Formula & Symmetry & Functional & Shear modulus G [GPa] \\
\hline
Ti2TaNb6Si & Fmm2 & ML-PBEsol & 46 \\